Formula  Method  Remark  Density [g/cm³]
amorphous Hf74Zr16Ba10 oxide  ML-r2SCAN+rVV10  a learned potential made the glass  8.29
amorphous 78SiO2–18CaO–4ZnO (mol%)  ML-r2SCAN+rVV10  a learned potential made the glass  2.50